# Learned estimates of DFT results for materials that may not exist

Compound; Space group; Theory; Adsorption energy of H by RPBE [eV]
P7In(112) slab; I4/mmm; ML-RPBE; -0.15